Estimates, from a fitted model

For each compound: ML-estimated Debye characteristic temperature [kelvin]; ML-estimated enthalpy of formation [eV/atom]; ML-estimated maximum zone-centre phonon frequency [cm⁻¹]; ML-estimated Youngs modulus [GPa]
PrGeRu4 (P6/mmm, #191), 277 -0.22 301 150
CeGe3Pt, 254 -0.76 248 120
BiMnTm, 192 -0.54 193 80
LaGa1.6Mo0.4Ir2, 214 -0.67 269 130
V2TeNi, 267 -0.31 272 100
SrGa9Co2, 320 -0.32 291 120
Fe2Co10Tm (I4/mmm, #139), 388 -0.11 316 180
AuLaGe3, 256 -0.56 226 100
Eu0.98Sr0.02O, 345 -3.16 227 140
TiAl0.7Zn2.3, 417 -0.30 320 160
TeIn0.74Sn0.26 (Fm-3m), 158 -0.36 109 43
Si2AgAsS6, 242 -0.51 579 38
AlC2, 651 0.19 1518 190
FeYSr2O6, 478 -2.80 741 180
ZrPS, 438 -1.47 399 170
Cu2ZnCaKSb3, 214 -0.46 217 49